Estimates, from a fitted model

compound | ML-estimated enthalpy of formation from the elements [eV/atom]
TbS2 is -2.0
Mn7GeO12 is -2.0
C6S2Cl4 is 0.02
Cu2MnGa is -0.12
CsBCl4 is -1.6
FeNiH3Cl2O3 is -1.2
MgSeO4 is -1.7
ZrF3 is -3.6
SrSO3 (P21/m) is -2.4
MnRu (Pm-3m) is -0.10
Ga0.5Al0.5CoO2.992 is -2.1
Rb2TiI6 is -1.3
BaFeIn5 is -0.24
MnCo is -0.15
SrOs2Br2Cl8 is -1.1
Ca2BClO6 is -2.1
Zn3Ge is 0.00
Nd2SnS is -1.6
Ga0.925Mn0.15Cr0.185Re2Cu0.74 is -0.05
Br8Cl2Ge3 is -0.80
CsCeH4 is -0.53
Yb2Pb2O7 (Fd-3m) is -2.3
Co3N is 0.03
Fe(BiS2)2 is -0.42